Estimates, from a fitted model

Each compound, then its ML-estimated formation enthalpy [eV/atom]
Mn3S8As2 = -0.56
CuO6 = -0.06
BaNb4O11 = -2.99
In3TiPd2 = -0.52
FeAg2TiS4 = -0.72
Mn3Se4 = -0.67
KCsSe = -1.34
Sr2Ge4N2O7 = -1.99